# Output of a DFT surrogate for possibly hypothetical materials (not calculations)

Task: estimate the ML-r2SCAN result for AlGa7N8 (space group Cm).
Answer: largest shear piezoelectric strain coefficient 4 pC/N

Task: estimate the ML-r2SCAN+rVV10 and r2SCAN result for HgBeSe2 (space group P-4m2).
Answer: largest shear piezoelectric strain coefficient 10 pC/N

Q: What does ML-r2SCAN give for La2Sn2GeS8 (space group Cmc21)?
A: The largest shear piezoelectric strain coefficient is 30 pC/N.

Task: estimate the ML-r2SCAN+rVV10 and r2SCAN result for Al2CdCu2GeTe3S4 (space group Cm).
Answer: largest shear piezoelectric strain coefficient 6 pC/N

Task: estimate the ML-r2SCAN result for Y3TeO6(LaO3) (space group P63).
Answer: largest shear piezoelectric strain coefficient 5 pC/N

Task: estimate the ML-r2SCAN result for Mg3Gd4O9 (space group R3).
Answer: largest shear piezoelectric strain coefficient 11 pC/N

Q: What does ML-r2SCAN give for Zn2AlP5 (space group I-4)?
A: The largest shear piezoelectric strain coefficient is 1.2 pC/N.

Q: What does ML-r2SCAN+U and HSE06 give for In2TeSeI2F10 (space group Pm)?
A: The largest shear piezoelectric strain coefficient is 29 pC/N.

Q: What does ML-r2SCAN give for Mo7TiS16 (space group P1)?
A: The largest shear piezoelectric strain coefficient is 4 pC/N.

Task: estimate the ML-r2SCAN result for ordered Cd0.5Mg0.5S (space group I-42d).
Answer: largest shear piezoelectric strain coefficient 11 pC/N

Q: What does ML-r2SCAN give for Al2TlZnCuSiS5 (space group I-42m)?
A: The largest shear piezoelectric strain coefficient is 14 pC/N.

Q: What does ML-r2SCAN give for P2H12C3NO3 (space group R3)?
A: The largest shear piezoelectric strain coefficient is 12 pC/N.

Task: estimate the ML-r2SCAN result for ZnBeSe2 (space group Pna21).
Answer: largest shear piezoelectric strain coefficient 1.3 pC/N

Q: What does ML-r2SCAN give for SbScS3 (space group R3c)?
A: The largest shear piezoelectric strain coefficient is 50 pC/N.

Task: estimate the ML-r2SCAN result for TlClO3 (space group R3m).
Answer: largest shear piezoelectric strain coefficient 41 pC/N

Q: What does ML-r2SCAN give for CdBeS2 (space group Pna21)?
A: The largest shear piezoelectric strain coefficient is 5 pC/N.

Q: What does ML-r2SCAN give for Hf2O2(SO3) (space group P1)?
A: The largest shear piezoelectric strain coefficient is 13 pC/N.

Task: estimate the ML-r2SCAN and HSE06 result for Ba2ZnSe2F2 (space group P-4m2).
Answer: largest shear piezoelectric strain coefficient 1.2 pC/N

Q: What does ML-r2SCAN+rVV10 and r2SCAN give for Au3TaTe2Se2 (space group Cmm2)?
A: The largest shear piezoelectric strain coefficient is 10 pC/N.

Q: What does ML-r2SCAN+U+rVV10 and HSE06 give for C3H3MnLiO6 (space group P213)?
A: The largest shear piezoelectric strain coefficient is 12 pC/N.

Task: estimate the ML-r2SCAN result for Mg2OS (space group I-42d).
Answer: largest shear piezoelectric strain coefficient 13 pC/N

Task: estimate the ML-r2SCAN result for Cd2OSe (space group Cm).
Answer: largest shear piezoelectric strain coefficient 27 pC/N

Task: estimate the ML-r2SCAN result for PbYAsO5 (space group P31).
Answer: largest shear piezoelectric strain coefficient 8 pC/N

Q: What does ML-r2SCAN+U and HSE06 give for Pa4Al3FePt4O24 (space group I-4m2)?
A: The largest shear piezoelectric strain coefficient is 3.2 pC/N.